A fitted model's guesses for real and hypothetical materials.

crystal & space group & case & method & remark & result \\
\hline
interface of HgMgSe (Hg fraction 0.625) with InAs on AlAs0.4375Sb0.5625(110) & - & - & ML-HSE06+SOC & this method failed a lab check & conduction band offset of InAs with respect to Hg0.625Mg0.375Se 0.1 eV \\
Hf20.4Ti13.8Si4.2O30.8N30.8 glass & - & - & ML-r2SCAN & a learned potential made the glass & static dielectric constant 26 \\
IrZr3 & P4/mmm & - & ML-r2SCAN & - & predicted energy band gap 0.0 eV \\
GaAl7Sr24As24 & Pnnm & - & ML-HSE06 & - & predicted energy band gap 1.2 eV \\
ZnCu4As2P12Os2 & P-1 & - & ML-r2SCAN & - & effective mass of electrons 0.5 m_0 \\
GaMgGeN3 & P3m1 & at 300 K & ML-r2SCAN & - & lattice thermal conductivity κ_pure of isotopically pure material 83 W m-1 K-1 \\
Pt15Cu15Sr2Ba4 & P-31m & - & ML-r2SCAN & - & Drude plasma frequency 2.9 eV \\
La20.8Y12.8Ga6.4O60 glass & - & - & ML-r2SCAN & a learned potential made the glass & static dielectric constant 21 \\
amorphous SiO2/HfO2 with an oxide layer of 75% Mo and 25% Al & - & - & ML-r2SCAN & a learned potential made the glass; this method failed a lab check; the HfO2 is largely crystalline & ΔV_T -0.08 V \\
orthorhombic MgB7(011) deposited on trigonal Tm2O2S(0001), coincidence cell 2 & - & - & ML-r2SCAN+rVV10 with HSE06 band edges & 4f levels left out & valence band offset of MgB7 with respect to Tm2O2S 1.6 eV \\
scheelite-type HfGeO4(001) on top of perovskite YScO3(100) & - & - & ML-r2SCAN+rVV10 & this method failed a lab check & W_sep 2.1 J m-2 \\
InNaGe2O6 & P-31m & neutral oxygen-site vacancy (V_O), O-rich & ML-r2SCAN & - & formation energy 3.9 eV \\